{"compound": "glassy Si54Se46", "method": "ML-r²SCAN", "remark": "a learned potential made the glass", "zero-frequency dielectric constant": 8.3}
{"compound": "tetragonal CsSb2Zn2", "space_group": "I4/mmm", "system": "interchange of one Sb atom and one Zn atom, charge: 0", "method": "ML-r²SCAN", "swap energy ΔE_swap for two nearby atoms [eV]": 1.71}
{"compound": "Au2Pb/AlN(000-1) contact", "method": "ML-r²SCAN", "interfacial energy γ [J m⁻²]": 1.60}
{"compound": "monoclinic CuTe2Cl", "space_group": "P2_1/c", "method": "ML-r2SCAN+rVV10", "mh* [mₑ]": 1.55}